Neural-network predictions for materials that may not exist (not first-principles results).

ML-r2SCAN run on Ba3MgCo2 (P4mm) finished: spin polarization P at the Fermi energy = -5 %
ML-r2SCAN+rVV10 run on Rb2Sr3Cl8 (C2/m) finished: energy offset between the first and second valence bands = 0.003 eV
ML-r2SCAN+D4 run on Nb4Zn10GaAu39 (Amm2) finished: ρ_calc = 16.0 g/cc
ML-r2SCAN run on Ti(ZrO3)2 (P21/c) finished: effective mass of the electron polaron = 9.2 m_e
ML-r2SCAN run on Sr3Sc2Ag2SeF18 (P-31c) finished: volume = 15.0 Å³/atom
ML-r2SCAN+rVV10 run on K2BiScS4 (P2/m) finished: estimated direct gap E_g^dir = 2.42 eV
ML-r2SCAN+rVV10 run on SrAg2BiSb (P4/nmm) finished: bulk modulus (K) = 59 GPa
ML-r2SCAN run on YSc5In6 (Immm) finished: elastic constant C11 = 103 GPa
ML-r2SCAN+rVV10 shifted to the HSE06 gap run on UO2Br (Cmcm) finished: direct contribution to the absorption coefficient at 589 nm = 0.0 per μm
ML-r2SCAN run on BaGeF6 (R-3) finished: band gap E_g neglecting spin-orbit coupling (r2SCAN) = 7.42 eV
ML-r2SCAN run on Sr2Rh2CuGe3 (Amm2) finished: imaginary part of the interband dielectric function at 1 eV = 26.2
ML-r2SCAN+U run on Rb2Cu3RaF12 (C2/m) finished: ρ_calc = 4.94 g/cc
ML-r2SCAN run on As4Pb4C5Se3 (C2/m) finished: ρ_calc = 6.39 g/cc
ML-r2SCAN and HSE06 run on microcline KAlSi3O8 finished: reflectivity below the band gap = 0.0406
ML-PBEsol run on V12Bi10SbTe3S (Cmmm) finished: Young's modulus (Y) = 76 GPa
ML-r2SCAN run on Ti3MnCo4 (Pmma) finished: ε_1 at 633 nm = 14.8